Surrogate-model predictions

1. P63/mmc Co(10-11) on I-42d CuBS2(110): ML-r2SCAN+rVV10 (remark: this method failed a lab check: work of separation) work of separation W_sep 1.97 J m⁻²
2. CuS(0001) [P6₃/mmc] on an Al₄C₃(0001) [R3̄m] substrate: ML-r2SCAN+rVV10 (remark: this method failed a lab check: work of separation) work of separation W_sep 1.08 J m⁻²
3. In(101) on Sc2O3(110) (bixbyite structure): ML-r2SCAN+rVV10 (remark: this method failed a lab check: a work of adhesion's change between two substrates) work of separation W_sep 0.76 J m⁻²
4. W(111) [Im3̄m] on a ZnS(0001)A [P6₃mc] substrate: ML-r2SCAN+rVV10 (remark: this method failed a lab check: work of separation) work of separation W_sep 2.11 J m⁻²